Predictions of a model fitted to DFT for possibly hypothetical materials (not first-principles results).

| Crystal | Method | Remark | Result |
|---|---|---|---|
| junction between GaAs$_{0.375}$P$_{0.5}$Sb$_{0.125}$ and InAs, coherently strained to (001)-oriented GaAs$_{0.5625}$P$_{0.4375}$ | ML-HSE06 + SOC | this method failed a lab check | VBM of GaAs$_{0.375}$P$_{0.5}$Sb$_{0.125}$ relative to InAs -0.41 eV |
| GaSb/Al0.5625Ga0.4375As on GaAs(001) | ML-HSE06 + SOC | this method failed a lab check | VBM of GaSb relative to Al$_{0.5625}$Ga$_{0.4375}$As 1.50 eV |
| Al0.1875Ga0.8125As/Zn0.0625Mg0.9375S on Ge(001) | ML-HSE06 + SOC | this method failed a lab check | VBM of Al$_{0.1875}$Ga$_{0.8125}$As relative to Zn$_{0.0625}$Mg$_{0.9375}$S 2.36 eV |
| In0.3125Ga0.6875As0.125Sb0.875/GaSb on In0.875Al0.125As(001) | ML-HSE06 + SOC | this method failed a lab check | VBM of In$_{0.3125}$Ga$_{0.6875}$As$_{0.125}$Sb$_{0.875}$ relative to GaSb 0.03 eV |
| junction between In$_{0.375}$Ga$_{0.625}$As$_{0.5625}$P$_{0.4375}$ and AlAsP (P content 25%), coherently strained to (110)-oriented InP | ML-HSE06 + SOC | this method failed a lab check | VBM of In$_{0.375}$Ga$_{0.625}$As$_{0.5625}$P$_{0.4375}$ relative to AlAs$_{0.75}$P$_{0.25}$ 0.37 eV |
| junction between ZnO and In$_{0.0625}$Al$_{0.8125}$Ga$_{0.125}$N, coherently strained to (10$\bar{1}$0)-oriented ZnO | ML-HSE06 + SOC | this method failed a lab check | VBM of ZnO relative to In$_{0.0625}$Al$_{0.8125}$Ga$_{0.125}$N 0.43 eV |
| In0.5Al0.5As/In0.25Ga0.75As0.25P0.25Sb0.5 on ZnSe0.75Te0.25(110) | ML-HSE06 + SOC | this method failed a lab check | VBM of In$_{0.5}$Al$_{0.5}$As relative to In$_{0.25}$Ga$_{0.75}$As$_{0.25}$P$_{0.25}$Sb$_{0.5}$ -0.73 eV |
| In0.0625Al0.125Ga0.8125As/In0.25Ga0.75As0.4375P0.5625 on In0.3125Al0.6875P(001) | ML-HSE06 + SOC | this method failed a lab check | VBM of In$_{0.0625}$Al$_{0.125}$Ga$_{0.8125}$As relative to In$_{0.25}$Ga$_{0.75}$As$_{0.4375}$P$_{0.5625}$ 0.20 eV |
| junction between AlGaAs (Al content 37.5%) and Ge, coherently strained to (110)-oriented GaAs | ML-HSE06 + SOC | this method failed a lab check | VBM of Al$_{0.375}$Ga$_{0.625}$As relative to Ge -0.83 eV |
| junction between In$_{0.625}$Al$_{0.375}$As$_{0.625}$P$_{0.375}$ and In$_{0.25}$Al$_{0.75}$As$_{0.5625}$Sb$_{0.4375}$, coherently strained to (001)-oriented InP | ML-HSE06 + SOC | this method failed a lab check | VBM of In$_{0.625}$Al$_{0.375}$As$_{0.625}$P$_{0.375}$ relative to In$_{0.25}$Al$_{0.75}$As$_{0.5625}$Sb$_{0.4375}$ -0.46 eV |
| junction between InGaSb (In content 43.75%) and MgSTe (Te content 87.5%), coherently strained to (001)-oriented In$_{0.3125}$Al$_{0.6875}$Sb | ML-HSE06 + SOC | this method failed a lab check | VBM of In$_{0.4375}$Ga$_{0.5625}$Sb relative to MgS$_{0.125}$Te$_{0.875}$ 1.51 eV |
| junction between SiGe (Ge content 25%) and SiGe (Ge content 62.5%), coherently strained to (110)-oriented Si | ML-HSE06 + SOC | this method failed a lab check | VBM of Si$_{0.75}$Ge$_{0.25}$ relative to Si$_{0.375}$Ge$_{0.625}$ -0.41 eV |
| junction between SiSn (Sn content 50%) and SiGe (Ge content 25%), coherently strained to (001)-oriented Si$_{0.25}$Ge$_{0.75}$ | ML-HSE06 + SOC | this method failed a lab check | VBM of Si$_{0.5}$Sn$_{0.5}$ relative to Si$_{0.75}$Ge$_{0.25}$ 0.48 eV |
| junction between InGaAs (In content 25%) and In$_{0.3125}$Al$_{0.4375}$Ga$_{0.25}$As, coherently strained to (001)-oriented InP | ML-HSE06 + SOC | this method failed a lab check | VBM of In$_{0.25}$Ga$_{0.75}$As relative to In$_{0.3125}$Al$_{0.4375}$Ga$_{0.25}$As 0.26 eV |
| GaAs0.5625P0.4375/In0.375Ga0.625As on GaSb(001) | ML-HSE06 + SOC | this method failed a lab check | VBM of GaAs$_{0.5625}$P$_{0.4375}$ relative to In$_{0.375}$Ga$_{0.625}$As 0.05 eV |
| junction between GaAs and HgZnS (Hg content 31.25%), coherently strained to (001)-oriented GaP$_{0.375}$Sb$_{0.625}$ | ML-HSE06 + SOC | this method failed a lab check | VBM of GaAs relative to Hg$_{0.3125}$Zn$_{0.6875}$S 0.97 eV |